Estimates only: a machine-learned model predicted what each named method would give, and no value below is a calculation or measurement. Some random noise has been added.

ML-estimated HSE06 puts the pairing energy for neutral pair from neutral constituents (energy released on pairing) for an Y–Zn defect pair (Y(Be)–Zn(i)) in bromellite (BeO) at -0.67 eV.
In ML-estimated r2SCAN+rVV10, the work of adhesion (energy per area to part the interface into relaxed surfaces, leaving the impurity where the energy is lower) associated with TiO2-terminated SrTiO3 (001) coated with NiAl (110), with an amount of B equivalent to 0.38 ML at the boundary (remark: this method failed a lab check: a work of adhesion's change between two substrates) is 2.1 J m⁻².
The predicted pairing energy for neutral pair from neutral constituents (positive means attraction) for Hf on Zr's site next to interstitial Na in monoclinic ZrO2 (P21/c), using ML-estimated HSE06, is about 1.3 eV.
Applied to the complex formed by Ge-site Mg and Ru in an interstitial position in rutile GeO2, ML-estimated HSE06 gives the binding energy (positive if they attract) (between neutral defects) as 5.0 eV.
For the Au interstitial trapped by a vacant site bordered by two Sn in substitutional positions in diamond-cubic Ge (Fd-3m), the ML-estimated HSE06 interstitial binding energy (relative to the existing neutral cluster and a distant neutral interstitial, positive if bound) is about 3.99 eV.
With exchange and correlation described by ML-estimated r2SCAN, the best-site segregation energy (interface minus semiconductor interior) for the Cl_i defect at the Sn/Ge (001) interface (remark: an idealized interface) is about -3.82 eV.
For the Ta–Ni complex (Ta_i–Ni_Ge) in Ge, we find the ML-estimated HSE06 pairing energy (neutral defects, energy cost of separating the pair) to be 2.6 eV.
Turning to the Ru_Si–Mo_i center in Si (silicon), the ML-estimated HSE06 pairing energy (neutral pair from neutral constituents, positive means attraction) amounts to about 1.4 eV.
The ML-estimated r2SCAN data give the segregation energy (minimum dopant energy over interface sites minus its energy within the semiconductor) for the amorphous Mg0.8Al0.2O1.1/Si (001) heterointerface hosting substitutional S on the Si site (remark: an idealized interface; a learned potential made the glass) as -1.26 eV.
The interfacial segregation energy obtained with ML-estimated r2SCAN for an interface between Pd2Ge and Si (111) containing Ga at a site normally held by Si (remark: an idealized interface) is about -1.1 eV.
According to ML-estimated r2SCAN, the relaxed separation energy per unit area for NiAl (110) on Li2O (110) with 1/2 ML of N trapped beneath the film (remark: not checked against measurements) equals 1.64 J m⁻².
